monoclinic BBr₅Mg (#15), (111̄) surface plane, from the bulk band edges | ML-hybrid DFT (HSE06) | valence band maximum below the vacuum level 7.7 eV
Pd₃Au on top of a-Al₂O₃ | ML-DFT (r2SCAN) (remark: a learned potential made the glass) | unrelaxed work of separation 0.9 J/m2